These calculated values have been blurred a little, so none is exact

Crystal & Symmetry & Case & Functional & Result \\
\hline
HfO2 & Pca21 & Mg on Hf's site next to Ti on Hf's site & approximate HSE06 hybrid DFT & binding energy Eb for Mg_Hf (q = -2) + Ti_Hf (q = 0) ⇌ (Mg_Hf–Ti_Hf) (q = -2) (positive = bound) 0.3 eV \\
wurtzite GaN & P63mc & Ga–In complex (Ga_i–In_Ga) & approximate HSE06 hybrid DFT & binding energy Eb for In_Ga (q = 0) + Ga_i (q = +3) ⇌ (In_Ga–Ga_i) (q = +3) (positive = bound) 0.21 eV \\
sapphire (Al2O3) & - & Zr–C complex (ZrAl–CAl) & approximate HSE06 hybrid DFT & binding energy Eb for C_Al (q = +1) + Zr_Al (q = +1) ⇌ (C_Al–Zr_Al) (q = +2) (positive = bound) 0.52 eV \\
4H-SiC & - & F–C complex (FC–CSi) & approximate HSE06 hybrid DFT & binding energy Eb for C_Si (q = 0) + F_C (q = +2) ⇌ (C_Si–F_C) (q = +2) (positive = bound) 2.63 eV \\